These calculated values have been blurred a little, so none is exact.

Property: VBO (PtSe2 − BiOI); system: a bismuth oxyiodide/platinum diselenide heterobilayer (remark: this method failed a lab check: barrier for holes); approximate r²SCAN+rVV10 with HSE06 band edges value: 1.26 eV.
Approximate HSE06 + spin-orbit coupling Φ_Bn shift for Se for Si in plane 5 (site 1, with 1 Ge and 3 Si as neighbours) at a contact of amorphous Ti0.33(Si,Ge)0.67 on Si0.5Ge0.5, sample 4: -0.7 eV.
If you need the CBO (SrAgP − Rb2CaH4) for hexagonal SrAgP(10-12) grown on tetragonal Rb2CaH4(001), approximate r²SCAN+rVV10 with HSE06 band edges gives 0.3 eV.
At the approximate HSE06 level, the (0/2+) level relative to the valence band maximum for the Zr-O pair (Zr_Hf–O_i) in m-hafnia is 0.38 eV.
The approximate HSE06 prediction for the partitioning energy (bulk Si0.5Ge0.5 minus bulk Si) of the Si0.5Ge0.5/Si(111) heterojunction with Br incorporated interstitially at the interface (1.95×10¹⁴ cm⁻²) (remark: another sort of site lies lower; the alloy is an ordered stand-in) is -0.24 eV.
In approximate r²SCAN+rVV10 with HSE06 band edges, the CBO (BN − PtSeTe) associated with BN on PtSeTe is 2.99 eV.
We report the approximate r²SCAN metastable (2-/-) level relative to the valence band maximum for F on O's site next to La on Hf's site in HfO2 (Pca21) as about 4.53 eV.
Method: approximate HSE06; property: complex binding energy (Fermi energy at mid-gap, energy released on pairing); structure: Al on C's site next to As on C's site in C (Fd-3m); value: -0.40 eV.
According to approximate r²SCAN, the activation barrier for 3D migration (upper bound) for migration of the Fe interstitial in corundum aluminum oxide (R-3c, +2 charge state) (remark: At the highest saddle the closed shell isn't the lowest electronic state; If the spin changes on the way, to 4 unpaired electrons, the barrier in r2SCAN could be as low as 3.06 eV; If the spin changes on the way, to 4 unpaired electrons, the barrier in HSE06 could be as low as 2.54 eV; If the spin changes on the way, to 2 unpaired electrons, the barrier in r2SCAN in the smaller cell could be as low as 3.61 eV) equals about 5.23 eV.
Approximate r²SCAN predicts the (0/2+) level relative to the valence band maximum for the Sb-Sb pair (Sb_Ge–Sb_Ge) in germanium to be 0.50 eV.
Density functional theory with approximate PBE0 puts the complex binding energy ((Ge_Zr–La_Zr)⁰ from Ge_Zr⁰ + La_Zr⁰, energy released on pairing) for the Ge-La pair (Ge_Zr–La_Zr) in monoclinic zirconium dioxide (P21/c) at about 1.21 eV.
Approximate HSE06 complex binding energy (neutral defects, energy released on pairing) for the Ge-Ti pair (Ge_Al–Ti_Al) in α-aluminum oxide: -0.04 eV.
For the La-La pair (La_Hf–La_Zr) in ordered Hf0.5Zr0.5O2 (Pc, modeled as an ordered alloy), we find the approximate HSE06 complex binding energy (neutral defects, energy released on pairing) to be 0.7 eV.
For Zn replacing Al or Ga at the interface of AlN grown on GaN(0001) (2.85×10¹⁴ cm⁻²), we find the approximate HSE06 energy change on moving the impurity from the interior of GaN to the interior of AlN to be about 0.1 eV.
Evaluating the migration barrier for 3D percolation for V_Ga-mediated B_Ga diffusion in gallium(III) phosphide (-3 charge state) (remark: The lowest form's or the saddle's largest moves, in the smaller cell and then in HSE06, add up to over 0.8 Å, so HSE06's value is less sure) with approximate HSE06 gives 3.3 eV.
The approximate r²SCAN+rVV10 with HSE06 band edges value of the VBO (CdSe − SnS2) for hexagonal cadmium selenide (10-10) grown on trigonal tin disulfide (0001) is about 0.53 eV.
Density functional theory with approximate HSE06 puts the (-/0) level relative to the valence band maximum for Ta on Hf's site in HfO2 (Pca21) at 4.63 eV.
